{"formula": "triclinic AgCoPO₄", "sg": "P1̄", "xc": "ML-r2SCAN", "gravimetric heat capacity at constant volume (298 K) [kJ/(kg K)]": 0.476}